Surrogate-model predictions

According to estimated r2SCAN+rVV10, a film of tetragonal Ti3Ge(110) on cubic FeNi3(110) has a work of separation (WoS) of 4.4 J m⁻².